Output of a DFT surrogate

| Formula | Space group | Case | Method | Remark | Result |
|---|---|---|---|---|---|
| BiCaO3 | No. 56 | - | ML-DFT (r2SCAN) | - | elastic stiffness C33 174 GPa |
| Sb5Ni6Ge | No. 26 | - | ML-DFT (r2SCAN) | - | mean imaginary part of the interband dielectric function from 800 to 2500 nm 40.4 |
| SnInSe3 | No. 162 | temperature: 300 K | ML-r²SCAN+rVV10 | - | median τph (heat carriers) 20.9 ps |
| TaSi4Pt | No. 216 | - | ML-DFT (r2SCAN) | probably metallic, and in good metals electrons carry most of the heat | minimum lattice contribution to the thermal conductivity 0.94 W/mK |
| TbMg(100) (Pm-3m)/Ti5Si4(001) (P4_12_12) stack | - | - | ML-r²SCAN+rVV10 | - | ΔΦ (TbMg relative to Ti5Si4) -1.15 eV |
| Cu3CsS2 | No. 65 | - | ML-DFT (r2SCAN) | - | cohesive energy (E_coh) 3.60 eV atom⁻¹ |
| Pnma SrZrO3(001) on P-3m1 CaMg2N2(0001) | - | - | ML-r²SCAN+rVV10 | - | shortest nearest-neighbor distance across the interface 1.99 Å |
| LiSb4Te7 | P-3m1 | - | ML-optB86b-vdW | - | magnetic moment 0.000 μB/atom |
| La3Mg2Sn4 | I4mm | - | ML-DFT (r2SCAN) | - | root mean square (RMS) electron velocity on the Fermi surface 3.83 ×10⁵ m/s |
| Ca4Pt3Ga | Pmm2 | - | ML-DFT (r2SCAN) | - | bare intraband plasma frequency ħω_p 3.31 eV |
| ScSrAl6 | Immm | - | ML-DFT (r2SCAN) | - | root mean square (RMS) electron velocity on the Fermi surface 6.36 ×10⁵ m/s |
| digallium tritelluride (Ga2Te3) | No. 44 | (0 1 0) face, from the bulk band edges | ML-hybrid DFT (HSE06) | - | CBM depth below vacuum 4.20 eV |
| PtMnMgZn | No. 216 | - | ML-DFT (r2SCAN) | - | inverse volume compressibility 117 GPa |
| Zn2AuZr3 | No. 123 | - | ML-DFT (r2SCAN) | - | imaginary part of the interband dielectric function at 5 eV 7.84 |
| Ga3Pd12Re | No. 123 | - | ML-DFT (r2SCAN) | - | magnetic polarization J 0.026 T |
| SnNiMgS4(1 1 0) surface | No. 74 | - | ML-r²SCAN+U | - | mean of the two principal surface stresses (tension positive) 0.61 N/m |